Estimates for ideal, clean interfaces

When tantalum hemicarbide (10-10)/strontium nitride bromide (0001) is calculated with estimated r²SCAN+rVV10 (remark: this method failed a lab check: work of separation), the ideal work of separation (W_sep) is 0.96 J/m2.